Learned estimates of DFT results for materials that may not exist (not calculations).

With ML-r²SCAN shifted to the HSE06 gap, we obtain for In$_3$YF$_7$ (Cm) a birefringence at 589 nm of 0.51. With ML-r²SCAN+U shifted to the HSE06 gap, we obtain for Zn$_2$NpMoO$_6$ (P2$_1$/c) a birefringence at 589 nm of 0.28. Calculations on Ga$_2$(N$_2$H$_4$)(YH$_4$)$_2$ (P2$_1$2$_1$2$_1$) with ML-r²SCAN+rVV10 shifted to the HSE06 gap yield a birefringence at 589 nm of 0.064. Calculations on ZnOF$_2$ (C2/m) with ML-r²SCAN+rVV10 shifted to the HSE06 gap yield a birefringence at 589 nm of 0.081. With ML-r²SCAN shifted to the HSE06 gap, we obtain for Cs5Ga3TcH21 (P1) a birefringence at 589 nm of 0.0136. With ML-r²SCAN+rVV10 shifted to the HSE06 gap, we obtain for lithium aluminum selenide (Pna2$_1$) a birefringence at 589 nm of 0.0172. Calculations on Li$_2$FeRhO$_4$ (P$\bar{1}$) with ML-r²SCAN+U shifted to the HSE06 gap yield a birefringence at 589 nm of 0.34. With ML-r²SCAN+U+rVV10 shifted to the HSE06 gap, we obtain for WFCl$_3$ (P$\bar{1}$) a birefringence at 589 nm of 0.54. With ML-r²SCAN+U+rVV10 shifted to the HSE06 gap, we obtain for C$_{10}$H$_{18}$MnN$_4$S$_{10}$ (C2/m) a birefringence at 589 nm of 0.67. With ML-r²SCAN+U shifted to the HSE06 gap, we obtain for Rb$_2$USCl$_5$ (I4mm) a birefringence at 589 nm of 0.124. Calculations on RbSrAlF$_6$ (Imma) with ML-r²SCAN shifted to the HSE06 gap yield a birefringence at 589 nm of 0.0062. Calculations on C$_{10}$H$_{10}$O$_2$S$_2$ (C2/c) with ML-r²SCAN+rVV10 shifted to the HSE06 gap yield a birefringence at 589 nm of 0.28.